Values estimated by a neural network for known or invented materials (not calculations):

Compound	Functional	Interfacial energy γ [J m⁻²]
NbSi2 on β-Ga2O3(100)	ML-DFT (r2SCAN)	1.02
NbAl3/Si (110) metal-semiconductor junction, with interfacial Se	ML-DFT (r2SCAN)	1.11
Ti3Pt5/GaN (000-1) metal-semiconductor junction	ML-DFT (r2SCAN)	1.50
RhSn/InAs (001) metal-semiconductor junction	ML-DFT (r2SCAN)	0.84
ScIr2/α-Ga2O3 (0001) metal-semiconductor junction	ML-DFT (r2SCAN)	-1.29
PtGa2/β-Ga2O3 (-201) metal-semiconductor junction	ML-DFT (r2SCAN)	1.20
Ni3Ga on AlGaN2(000-1)	ML-DFT (r2SCAN)	2.04
HfRh3/InAs (001) metal-semiconductor junction	ML-DFT (r2SCAN)	0.53